Estimated by a model fitted to DFT

Si (silicon) (Fd-3m, no. 227), Zr_i migration, diamond-cubic, +1 charge state by surrogate r2SCAN => migration barrier 2.3 eV
Sc2O3 (scandia) (Ia-3, no. 206), vacancy-assisted diffusion of substitutional iron on scandium sites, bixbyite, -4 charge state by ML-r2SCAN => migration barrier 2.21 eV
ZrN (zirconium mononitride) (Fm-3m, no. 225), vacancy-assisted diffusion of substitutional tin on nitrogen sites, rock-salt by estimated r2SCAN => migration barrier 4.31 eV
ZnSe (zinc(II) selenide) (F-43m, no. 216), vacancy-assisted diffusion of substitutional hafnium on zinc sites, zinc-blende, neutral by ML-r2SCAN => migration barrier 1.59 eV